Zn$_{0.3125}$Cd$_{0.6875}$Te/Cd$_{0.875}$Mg$_{0.125}$Te grown on CdTe(001) / ML-HSE06 with spin–orbit coupling (remark: this method failed a lab check) / electron barrier from the first layer into the second: 0.02 eV
In$_{0.5}$Ga$_{0.5}$As/Hg$_{0.25}$Zn$_{0.5}$Cd$_{0.25}$Se grown on In$_{0.8125}$Ga$_{0.1875}$P(001) / ML-HSE06 with spin–orbit coupling (remark: this method failed a lab check) / electron barrier from the first layer into the second: -0.11 eV
Si$_{0.25}$Ge$_{0.75}$/Si$_{0.8125}$Ge$_{0.1875}$ grown on Si$_{0.59375}$Ge$_{0.40625}$(001) / ML-HSE06 with spin–orbit coupling (remark: this method failed a lab check) / electron barrier from the first layer into the second: -0.38 eV
Hg0.5625Cd0.4375Te/Cd0.875Mg0.125Se0.25Te0.75 on CdTe(001) / ML-HSE06 with spin–orbit coupling (remark: this method failed a lab check) / electron barrier from the first layer into the second: 0.58 eV
Al$_{0.875}$Ga$_{0.125}$As/Zn$_{0.8125}$Mg$_{0.1875}$Te$_{0.375}$Se$_{0.625}$ grown on GaAs(001) / ML-HSE06 with spin–orbit coupling (remark: this method failed a lab check) / electron barrier from the first layer into the second: 0.04 eV
Si$_{0.96875}$Ge$_{0.03125}$/GaAs$_{0.375}$P$_{0.625}$ grown on In$_{0.1875}$Al$_{0.8125}$P(001) / ML-HSE06 with spin–orbit coupling (remark: this method failed a lab check) / electron barrier from the first layer into the second: 0.73 eV
In$_{0.6875}$Ga$_{0.3125}$As$_{0.375}$P$_{0.625}$/AlAs$_{0.1875}$Sb$_{0.8125}$ grown on GaSb(001) / ML-HSE06 with spin–orbit coupling (remark: this method failed a lab check) / electron barrier from the first layer into the second: 1.01 eV
AlAs/InP grown on GaAs(001) / ML-HSE06 with spin–orbit coupling (remark: this method failed a lab check) / electron barrier from the first layer into the second: -0.30 eV
Si$_{0.0625}$Ge$_{0.9375}$/Si$_{0.65625}$Ge$_{0.34375}$ grown on Si(110) / ML-HSE06 with spin–orbit coupling (remark: this method failed a lab check) / electron barrier from the first layer into the second: -0.07 eV
In$_{0.5}$Ga$_{0.5}$As/InAs grown on AlAs$_{0.8125}$Sb$_{0.1875}$(001) / ML-HSE06 with spin–orbit coupling (remark: this method failed a lab check) / electron barrier from the first layer into the second: -0.23 eV
MgS$_{0.3125}$Se$_{0.6875}$/Cd$_{0.375}$Mg$_{0.625}$S$_{0.4375}$Se$_{0.5625}$ grown on GaP(001) / ML-HSE06 with spin–orbit coupling (remark: this method failed a lab check) / electron barrier from the first layer into the second: -0.43 eV
In$_{0.8125}$Ga$_{0.1875}$As$_{0.6875}$P$_{0.3125}$/In$_{0.9375}$Ga$_{0.0625}$As$_{0.4375}$P$_{0.5625}$ grown on InP(001) / ML-HSE06 with spin–orbit coupling (remark: this method failed a lab check) / electron barrier from the first layer into the second: 0.08 eV
In$_{0.3125}$Al$_{0.1875}$Ga$_{0.5}$As$_{0.625}$P$_{0.375}$/In$_{0.25}$Al$_{0.75}$As$_{0.4375}$Sb$_{0.5625}$ grown on GaAs(001) / ML-HSE06 with spin–orbit coupling (remark: this method failed a lab check) / electron barrier from the first layer into the second: -0.06 eV
In$_{0.8125}$Ga$_{0.1875}$As$_{0.875}$P$_{0.125}$/In$_{0.3125}$Ga$_{0.6875}$As grown on InP(001) / ML-HSE06 with spin–orbit coupling (remark: this method failed a lab check) / electron barrier from the first layer into the second: 0.10 eV
InAs/Al0.1875Ga0.8125As on Al0.1875Ga0.8125P(001) / ML-HSE06 with spin–orbit coupling (remark: this method failed a lab check) / electron barrier from the first layer into the second: 0.90 eV
InAs/In$_{0.125}$Al$_{0.75}$Ga$_{0.125}$As$_{0.0625}$P$_{0.0625}$Sb$_{0.875}$ grown on InP(001) / ML-HSE06 with spin–orbit coupling (remark: this method failed a lab check) / electron barrier from the first layer into the second: 1.06 eV
InAs/Al$_{0.625}$Ga$_{0.375}$As$_{0.6875}$Sb$_{0.3125}$ grown on InAs$_{0.3125}$P$_{0.6875}$(110) / ML-HSE06 with spin–orbit coupling (remark: this method failed a lab check) / electron barrier from the first layer into the second: 0.89 eV
In$_{0.75}$Ga$_{0.25}$As/GaAs$_{0.5625}$P$_{0.4375}$ grown on GaAs(001) / ML-HSE06 with spin–orbit coupling (remark: this method failed a lab check) / electron barrier from the first layer into the second: 0.78 eV
In$_{0.125}$Ga$_{0.875}$As/In$_{0.125}$Al$_{0.6875}$Ga$_{0.1875}$As$_{0.75}$Sb$_{0.25}$ grown on GaAs(001) / ML-HSE06 with spin–orbit coupling (remark: this method failed a lab check) / electron barrier from the first layer into the second: 0.33 eV
Al$_{0.3125}$Ga$_{0.6875}$As$_{0.5625}$P$_{0.4375}$/AlP grown on Al$_{0.6875}$Ga$_{0.3125}$P(001) / ML-HSE06 with spin–orbit coupling (remark: this method failed a lab check) / electron barrier from the first layer into the second: -0.45 eV
Al0.125Ga0.875As0.625Sb0.375/Al0.625Ga0.375As0.4375Sb0.5625 on InP(001) / ML-HSE06 with spin–orbit coupling (remark: this method failed a lab check) / electron barrier from the first layer into the second: 0.54 eV
In0.4375Al0.5625As/In0.5625Al0.4375P on In0.375Al0.625As(001) / ML-HSE06 with spin–orbit coupling (remark: this method failed a lab check) / electron barrier from the first layer into the second: 0.04 eV
GaAs$_{0.1875}$Sb$_{0.8125}$/In$_{0.6875}$Al$_{0.125}$Ga$_{0.1875}$As grown on In$_{0.5}$Al$_{0.5}$As(001) / ML-HSE06 with spin–orbit coupling (remark: this method failed a lab check) / electron barrier from the first layer into the second: -0.66 eV
In$_{0.375}$Al$_{0.3125}$Ga$_{0.3125}$P/In$_{0.3125}$Al$_{0.6875}$P grown on GaAs(110) / ML-HSE06 with spin–orbit coupling (remark: this method failed a lab check) / electron barrier from the first layer into the second: -0.17 eV